Estimates, from a fitted model

# ML-estimated formation energy [eV/atom]; ML-estimated polycrystalline shear modulus [gigapascals]; ML-estimated temperature of fusion [K]; ML-estimated volume per atom V₀ [Å³]; ML-estimated Young's modulus [GPa]
Dy$_3$Sb$_2$ -1.15, 36.7, 2277, 27, 94
SeV4 -0.38, 76, 1847, 14.0, 199
AuAs 0.03, 19.8, 794, 21, 54
Ge$_2$B 0.06, 68, 958, 15.1, 164
Ag$_2$As 0.04, 23.8, 945, 18.5, 64
SbOBr -1.13, 15.1, 663, 23, 36.8
Sm(NaS)$_3$ -1.72, 21.1, 1330, 23, 53
Sn$_3$Ni$_2$ -0.25, 47.3, 1119, 18.2, 128
Fe$_3$S$_2$ -0.42, 48.6, 1287, 13.7, 129
SnP$_2$ -0.13, 34.2, 930, 21, 83
Ta$_3$In -0.03, 56, 2138, 18.6, 151
Nb$_2$Ga -0.27, 86, 1889, 16.9, 229
NdYO$_3$ -3.84, 72, 2451, 14.7, 184
Cd$_2$N$_3$ 0.37, 30.4, 906, 15.1, 80
Cd$_6$Tb$_6$Cu$_4$Ni$_6$P$_{23}$ -0.66, 47.1, 1335, 17.6, 120
Gd$_3$Ag$_2$ -0.25, 16.2, 1151, 27, 44.0